Estimates, from a fitted model

For each compound: ML-estimated band gap [eV]; ML-estimated shear modulus [gigapascals]; ML-estimated high-frequency dielectric constant; ML-estimated Debye temperature [K]
Bi0.2Sb1.8O5 = 3.22 80 4.2 460
Ba2Si2Ag11AsSe14 = 1.45 13.8 7.4 170
BaTb2S4 = 2.77 33.3 5.6 270
Rb6Na2Zn9S13 = 3.59 19.0 4.2 250
NbCdSe3 = 0.87 22.6 12 190
YMg3As3 = 1.20 38.9 9 350
CuAgNO4 = 2.44 12.7 4.0 220
Mg2SiS4 = 4.27 32.6 4.7 420
Ga2TeS4 [I4/m] = 2.27 21.5 7.3 250
V0.78W0.22S2 = 0.59 31.8 15 310
FeSiSe2S = 1.58 19.6 7.1 230
Ba2AlIn0.95Tb0.05O5 = 3.72 46.7 3.5 350
PrAgAs3F19 = 4.72 7.7 1.9 190
HRhO2 = 2.05 79 7.0 510
Rb2Ga2S5 = 3.04 12.0 4.0 210
H2PbC2S2P2Cl2 = 2.95 8.4 4.6 180
ZnFeGaS4 = 2.02 26.4 6.0 320
InH6F3O3 = 6.36 14.9 2.2 340
LiGdS2 = 3.37 30.1 5.5 300
Ba4.2Sr1.8Ho2Pb4O17 = 2.12 55 4.6 330
Na0.25Tl0.75S = 1.50 13.1 7.5 160
In0.01Ga0.99P = 2.26 54 9 440
In0.25Yb0.75PO4 = 3.82 56 2.9 460
Ba2TiAg2Se4 = 1.45 22.0 6.9 200